Surrogate-model predictions.

BaO8TiV2 (No. 139), at 300 K; ML-r²SCAN; isotopically pure lattice thermal conductivity: 2.34 W/(m K)
AlCoMgO4 (No. 74); ML-r2SCAN+U; formation energy: -2.56 eV per atom
Ba8Al10O5(BO3)12 (P-1), K on Ba's site, in the growth that favours it most; ML-r2SCAN with HSE06 band edges (remark: further charges may be stable); formation energy with Fermi level in mid gap: -0.18 eV
InSbSn3 (No. 8); ML-r2SCAN+rVV10; shear modulus: 22.2 GPa
Hf6Zr2Ge3 (P-4n2), (001) surface; ML-r²SCAN; surface energy: 1.88 J/m²
interface of In0.0625Al0.0625Ga0.875P with In0.4375Ga0.5625P (substrate: GaAs(110)); ML-HSE06 + spin-orbit coupling (remark: this method failed a lab check); electron barrier from the first layer into the second: 0.02 eV
K2MnO12V4 (No. 14), neutral point defect Va_Mn, Mn-rich; ML-r2SCAN+U; formation energy: 5.41 eV
zirconium silicon telluride/ML gallium(II) sulfide; ML-r2SCAN+rVV10 with HSE06 band edges (remark: this method failed a lab check); electron barrier: 1.33 eV